Estimates, from a fitted model

For each compound: ML-estimated band gap E_g [electron volts]; ML-estimated Debye temperature Θ_D [K]; ML-estimated high-frequency dielectric constant; ML-estimated thermal conductivity [W/mK]; ML-estimated bulk modulus [GPa]
Zr2P2O7 | 4.86 463 3.41 5.9 88
EuCu2SnS2.8Se1.2 | 1.76 237 7.6 1.16 56
RbTi(NaS2)2 | 2.51 224 3.90 1.08 21.2
KNa3IrO4 | 1.10 299 3.69 2.12 45.1
CdPAgS3 | 2.58 213 6.2 0.69 41.2
Ba2Al2O5 | 5.45 389 3.13 2.42 102
Sc2Se2S0.99Te0.01 | 1.56 316 7.9 2.68 60
K8TiO6 | 3.30 321 2.81 1.46 38.9
SrB2Se0.2S3.8 | 3.40 309 4.60 1.94 39.1
Ba1.94Sr0.06TaN3 | 2.22 254 5.6 1.92 71
BeGeP2 | 1.83 554 9.3 56 93
AsH14K3O11 | 5.62 324 2.19 1.14 22.4
CsDySnS4 | 2.64 187 4.75 0.92 25.8
Cs4Be0.2Hg0.8Se4HO0.5 | 1.78 116 4.01 0.353 15.2
Rb2AgAuCl6 | 1.64 145 7.0 0.70 19.1
CsSn0.87Pb0.13I3 | 1.27 117 7.0 0.343 14.4